According to ML-r2SCAN+rVV10, Ba2CaAg3Bi4 (P-4m2) has a dielectric loss factor ε″ at 633 nm wavelength of 12.8.
At the ML-r2SCAN+rVV10 shifted to the HSE06 gap level, Sc$_2$Ag$_3$SbS$_6$ (Pbca, #61) shows a real part of the complex refractive index at 589 nm of 3.60.
According to ML-r2SCAN meta-GGA, Sc$_3$La$_{12}$Ga (P4/mmm, #123) has a solar absorptivity of the opaque material of 29.8 %.
According to ML-r2SCAN with HSE06 band edges, a F-on-S substitution (F$_{\mathrm{S}}$) in AgHg$_2$BS$_4$ (Pmn2$_1$, #31) (at the allowed chemical potentials that minimize its formation energy) (remark: further charges may be stable) has a formation energy (charge -1, Fermi level at VBM) of 2.47 eV.
At the ML-r2SCAN+rVV10 shifted to the HSE06 gap level, AgGaSe$_2$ (P4$_2$/m, #84) shows a Δn at 589 nm of 0.066.
According to ML-r2SCAN shifted to the HSE06 gap, Li$_7$BiO$_6$ (R3, #146) has an Abbe no. of 22.3.
At the ML-r2SCAN+rVV10 level, BaCuTiS4 (P21/m) shows a transverse elastic wave velocity v$_t$ of 2.06 km s⁻¹.
At the ML-r2SCAN meta-GGA level, Mn$_{10}$In$_{10}$C$_9$S$_9$ (Cmmm, #65) shows a Debye temperature of 335 K.
At the ML-r2SCAN meta-GGA level, CoIr$_2$Ga$_3$ (P4/mmm, #123) shows a B/G ratio of 2.54.
According to ML-HSE06 hybrid DFT, CaBOF$_3$ (P2$_1$/c, #14) has a R (below E$_g$) of 0.0375.
According to ML-r2SCAN+rVV10, AsSe (I4/mmm, #139) has an interband ε$_2$ at 1.5 eV of 22.1.
According to ML-r2SCAN meta-GGA, BiGaCrO$_6$ (P4$_2$nm, #102) has a Poisson ratio of 0.323.